Rough figures, taken from calculations and perturbed at random

approximate HSE predicts that the complex formed by an O vacancy defect and an Al vacancy defect (Vac_O–Vac_Al) in sapphire (aluminum(III) oxide) (remark: v_Al can rearrange into a lower defect) has a pair binding energy (neutral pair from neutral constituents, > 0 is attractive) of 7.45 eV.
approximate HSE predicts that La on Hf's site next to La on Zr's site in HfZrO4 [Pc] (an ordered alloy) has a pair binding energy (neutral pair from neutral constituents, > 0 is attractive) of 1 eV.
approximate r²SCAN gives interstitial Co (Co_i) diffusion in gallium monophosphide (q = 0, unpaired electrons: 1) (remark: The search reached its limit of time before it had tried every likely hop, so a lower path is likelier than usual) a 3D migration energy barrier Em of 0.33 eV.
approximate HSE gives the complex formed by Ga incorporated on the Zn sublattice and F incorporated on the O sublattice (Ga_Zn–F_O) in zinc monoxide a pair binding energy (neutral pair from neutral constituents, > 0 is attractive) of -1.31 eV.
approximate HSE predicts that the complex formed by Ti incorporated on the Hf sublattice and Lu incorporated on the Hf sublattice (Ti_Hf–Lu_Hf) in monoclinic hafnium(IV) oxide has a pair binding energy (Lu_Hf¹⁻ + Ti_Hf²⁻ ⇌ (Lu_Hf-Ti_Hf)³⁻, > 0 is attractive) of -0.59 eV.
approximate HSE gives the complex formed by a N vacancy defect and Ga incorporated on the Al sublattice (Vac_N–Ga_Al) in aluminium nitride a pair binding energy (Ga_Al⁰ + Vac_N¹⁻ ⇌ (Ga_Al-Vac_N)¹⁻, > 0 is attractive) of 0.77 eV.
approximate HSE gives the complex formed by Mn incorporated on the Ga sublattice and Al incorporated on the Ga sublattice (Mn_Ga–Al_Ga) in gallium mononitride a pair binding energy (EF at midgap, > 0 is attractive) of 0.36 eV.
approximate HSE predicts that the complex formed by an O vacancy defect and Sc incorporated on the Mg sublattice (Vac_O–Sc_Mg) in magnesium monoxide has a (2+/3+) charge transition level above the VBM of 1.78 eV.
approximate HSE gives the complex formed by Ti incorporated on the Si sublattice and Be incorporated on the Si sublattice (Ti_Si–Be_Si) in 4H-carborundum a pair binding energy (EF at the CBM, > 0 is attractive) of 0.32 eV.
approximate HSE predicts that P on Si's site next to a vacancy of O in alpha-quartz SiO2 [P3221] has a (1-/0) charge transition level above the VBM of 5.9 eV.
approximate HSE gives the complex formed by the F interstitial and Mo incorporated on the In sublattice (F_i–Mo_In) in bixbyite diindium trioxide [Ia-3, No. 206] (remark: F_i can rearrange into a lower defect) a pair binding energy (neutral pair from neutral constituents, > 0 is attractive) of 2.55 eV.
approximate HSE predicts that the complex formed by the H interstitial and N incorporated on the As sublattice (H_i–N_As) in gallium monoarsenide (remark: the host may rearrange around N_As–H_i(-1)) has a (1-/0) charge transition level above the VBM of 1.1 eV.
approximate HSE predicts that Al on Si's site next to Ge on Si's site in β-Si3N4 [P63/m] has a (1-/0) charge transition level above the VBM of 0.84 eV.
approximate HSE predicts that the complex formed by Ga incorporated on the Ti sublattice and Al incorporated on the Ti sublattice (Ga_Ti–Al_Ti) in rutile titanium(IV) oxide [P4_2/mnm, No. 136] (remark: sensitive to the host's soft mode) has a pair binding energy (EF at midgap, > 0 is attractive) of 0.62 eV.